Estimated by a model fitted to DFT

A lanthanum–beryllium defect pair (La_{Al}–Be_{Al}) in α-aluminum(III) oxide was studied in estimated HSE06 hybrid DFT (remark: shallow levels aren't counted), where its donor level (1+/0) above Ev equals 1.2 eV. Hf on Al's site next to interstitial Na in wurtzite AlN (P63mc) was studied in estimated HSE06 hybrid DFT, where its pair binding energy for neutral defects (positive means attraction) equals 1.45 eV. Zr migration by the interstitial mechanism in Si (Fd-3m) (diamond-cubic, charge +2) was studied in ML-estimated r2SCAN meta-GGA, where its migration barrier equals 1.83 eV. Within surrogate HSE06 hybrid DFT, Be on Hf's site next to Y on Hf's site in monoclinic HfO2 (P21/c) is found to have a pair binding energy for Fermi level in the middle of the gap (positive means attraction) of -0.08 eV. Within estimated r2SCAN meta-GGA, Mo_{i} migration in zincblende indium monophosphide (+2 charge state) is found to have a migration barrier of 1.16 eV. Vacancy-mediated arsenic diffusion on the oxygen sublattice in bixbyite diindium trioxide (-1 charge state) was studied in estimated r2SCAN meta-GGA, where its migration barrier equals 2.81 eV. Within estimated r2SCAN meta-GGA, Nb migration by the vacancy mechanism in AlAs (F-43m) (zinc-blende, on Al's site, paired with a vacancy of Al, charge -4) is found to have a migration barrier of 2.2 eV. A vacancy–scandium defect pair (V_{As}–Sc_{Ga}) in ZB gallium monoarsenide was studied in ML-HSE06 hybrid DFT (remark: shallow levels aren't counted), where its transition level (1+/1-) below Ec equals 0.63 eV. Within ML-HSE06 hybrid DFT, a fluorine–silicon defect pair (F_{i}–Si_{Zn}) in wurtzite zinc monoxide (P6_3mc) is found to have a pair binding energy for neutral defects (positive means attraction) of 3 eV. Within ML-estimated HSE06 hybrid DFT, C on B's site next to Cl on N's site in h-BN (P63/mmc) is found to have a pair binding energy for neutral defects (positive means attraction) of 1.85 eV. Within surrogate HSE06 hybrid DFT, As on O's site next to interstitial F in anatase TiO2 (I41/amd) is found to have a pair binding energy for As_{O}•• + F_{i}′ → (As_{O}-F_{i})• (positive means attraction) of 0.86 eV. Within estimated HSE06 hybrid DFT, a vacancy–nitrogen defect pair (V_{Cu}–N_{O}) in red copper oxide (Cu2O) (Pn-3m) is found to have a pair binding energy for Fermi level at the conduction band minimum (positive means attraction) of -0.88 eV. Within ML-HSE06 hybrid DFT, a carbon–indium defect pair (C_{i}–In_{C}) in diamond (carbon) is found to have a pair binding energy for In_{C}′ + C_{i}′ → (In_{C}-C_{i})′′ (positive means attraction) of 1.88 eV. La on Zr's site next to interstitial Na in HfZrO4 (Pc) (an ordered alloy) was studied in ML-estimated HSE06 hybrid DFT, where its pair binding energy for La_{Zr}′ + Na_{i}′ → (La_{Zr}-Na_{i})′′ (positive means attraction) equals 0.3 eV. Mo on Ce's site next to Sc on Ce's site in ceria (CeO2) (Fm-3m) was studied in estimated HSE06 hybrid DFT, where its pair binding energy for Mo_{Ce}′ + Sc_{Ce}′ → (Mo_{Ce}-Sc_{Ce})′′ (positive means attraction) equals 0.1 eV. A gallium–carbon defect pair (Ga_{La}–C_{La}) in hexagonal lanthanum sesquioxide was studied in ML-estimated HSE06 hybrid DFT, where its pair binding energy for neutral defects (positive means attraction) equals 0.86 eV.